Estimated by a model fitted to DFT

| Compound | Space group | Case | Method | Complex binding energy, As_O(+5) + Zr_Hf(0) → As_O–Zr_Hf(+5) [eV] |
|---|---|---|---|---|
| o-HfO2 | Pca21 | complex of an arsenic atom occupying an oxygen site and zirconium on the hafnium site | surrogate HSE06 | 0.15 |